Output of a DFT surrogate for known or invented materials (not calculations)

With ML-r²SCAN, we obtain for Ag2VO6As(001) surface (space group C2/m, monoclinic) (from the bulk band edges) a valence band maximum below the vacuum level of 6.68 eV.
With ML-HSE06, we obtain for the (100) face of BiFeO3 (bismuth ferrite) (space group Pnma, orthorhombic) (from the bulk band edges) a valence band maximum below the vacuum level of 6.48 eV.
With ML-r²SCAN, we obtain for PdLa4O7(001) surface (space group P-1, triclinic) (from the bulk band edges) a valence band maximum below the vacuum level of 4.63 eV.
With ML-HSE06, we obtain for CdKCl2F(20-1) surface (space group P21/m, monoclinic) (from the bulk band edges) a valence band maximum below the vacuum level of 8.00 eV.
With ML-HSE06, we obtain for the (010) face of IrF4 (iridium tetrafluoride) (space group Fdd2, orthorhombic) (from the bulk band edges) a valence band maximum below the vacuum level of 9.55 eV.
With ML-r²SCAN, we obtain for La3CaNaO6(0001) surface (space group R-3c, rhombohedral) (from the bulk band edges) a valence band maximum below the vacuum level of 3.58 eV.
With ML-r2SCAN+U, we obtain for the (112) surface of K2MnF4 (space group I4/mmm) (from the bulk band edges) a valence band maximum below the vacuum level of 4.26 eV.
With ML-r²SCAN, we obtain for Ag2CaSrS2F2(101) surface (space group P4/nmm, tetragonal) (from the bulk band edges) a valence band maximum below the vacuum level of 4.62 eV.
Calculations on the (001) surface of Cs2BeF4 (space group Pnma) (from the bulk band edges) with ML-r²SCAN yield a valence band maximum below the vacuum level of 7.07 eV.
With ML-r²SCAN, we obtain for Al5C3N(21-30) surface (space group P63mc, hexagonal) (from the bulk band edges) a valence band maximum below the vacuum level of 4.23 eV.
Calculations on the (210) face of ZnO (zinc oxide) (space group Fm-3m, cubic) (from the bulk band edges) with ML-HSE06 yield a valence band maximum below the vacuum level of 6.28 eV.
Calculations on In2SiSe(001) surface (space group I-42d, tetragonal) (from the bulk band edges) with ML-HSE06 yield a valence band maximum below the vacuum level of 5.02 eV.